Crystal	Functional	Density [g/cm³]
amorphous Si57Al28Sc15 oxynitride with 40% N	an ML model of a learned potential	2.92
non-crystalline 35.1Al2O3–32.4SiO2–32.4SrO (mol%)	an ML model of a learned potential	3.14
non-crystalline Si33Ge13Se45Te9	an ML model of a learned potential	3.62
amorphous Y43Al34As23 oxide	an ML model of a learned potential	4.24